Estimates, from a fitted model

Table. ML-estimated lattice parameter [Å].
MnPbSe6Te (P312, #149) 5.634
Ruddlesden–Popper Nd2O5S2Ti2 3.841
AuLuPt (P-6m2, #187) 3.836
LuMn6Ga0.26Ge5.74 (P6/mmm, #191) 5.190
C2CrO4 (I4_1/acd, #142) 10.98
P63/mmc Ba6Eu2Ge4O17 7.85
Ca2O6PtTb (Fm-3m, #225) 7.60
Br3KNi (P6_3/mmc, #194) 6.92